Surrogate-model predictions for possibly hypothetical materials.

With ML-DFT (r2SCAN), we obtain for Al3Rh2Mg (space group P-3m1, no. 164) a shear modulus of elasticity of 65 GPa.